Read every value below as a machine-learned estimate of what the stated method would give, not as a calculation or measurement. Some random noise has been added.

The value we adopt for the ML-estimated HSE06 defect binding energy (pair and separate parts all uncharged, positive means bound) of W at a site normally held by Si next to a vacancy on the O sublattice in orthorhombic Si2N2O is 3.3 eV.
In ML-estimated HSE06, the pair binding strength (energy by which the neutral pair lies below its separate neutral constituents) associated with the Br-on-N substitution paired with the Cr_Al substitutional defect at nearest-neighbour distance in AlN is 1.27 eV.
With exchange and correlation described by ML-estimated HSE06, the defect binding energy (pair and separate parts all uncharged, positive means bound) for one S atom in place of a host As atom and the Na_i defect side by side in GaAs (F-43m) is 0.46 eV.
The pairing energy (isolated neutral defects minus neutral pair, positive if bound) that ML-estimated HSE06 assigns to the first-neighbour pair formed by an extra O atom on the monolayer and the F adatom in monolayer WS2 is about 1.3 eV.
Going by ML-estimated HSE06, the binding energy for interstitial Na and an interstitial Hf atom in adjacent positions in the bulk 2H-MoS2 lattice (remark: all defects neutral) should be 0.6 eV.
The ML-estimated HSE06 functional places the pair dissociation energy (energy needed to split the neutral pair into isolated neutral defects) for one As atom in place of a host S atom immediately neighbouring Bi occupying one S site in bulk 2H-MoS2 at about 0.3 eV.
The ML-estimated HSE06 functional places the binding energy (separated minus paired, all defects neutral) for a defect pair in InP with one Bi atom in place of a host In atom next to Te at a site normally held by P at 0.4 eV.
The entry for Na on the W sublattice and a single Mo atom replacing W in adjacent positions in the monolayer WSe2 lattice records the ML-estimated HSE06 binding energy (neutral pair relative to its separate neutral parts, positive if bound) as about 0.70 eV.
Q: What is the ML-estimated HSE06 binding energy (energy released when two neutral defects form a neutral pair) for the nearest-neighbour configuration of Pt on the Ga sublattice and the Na-on-In substitution in InGaAs2? A: 0.2 eV.
For the 1NN complex of one S atom in an interstitial position with an extra N atom between lattice sites in Ga2O3 (C2/m), we find the ML-estimated HSE06 neutral-state binding energy to be 2.8 eV.
Property: neutral complex binding energy; system: Bi on the Ga sublattice directly beside the C-on-Ga substitution in zinc-blende GaP; ML-estimated HSE06 value: about 0.6 eV.
The ML-estimated HSE06 data give the pair binding energy (energy of the isolated neutral defects minus that of the neutral pair) for a complex of B at a site normally held by Al and Si substituting for O at nearest-neighbour separation in α-Al2O3 as 2.4 eV.
